Machine-learning estimates, not calculations

| formula | functional | remark | work of separation [J m⁻²] |
|---|---|---|---|
| cubic ScPt3(110) on a hexagonal Zr(0001) substrate | ML-estimated r2SCAN+rVV10 | - | 5.62 |
| Cmcm Nb2B3(010) on P-4m2 CdZnTe2(100) [zincblende (110)] | ML-estimated r2SCAN+rVV10 | this method failed a lab check: work of separation | 1.91 |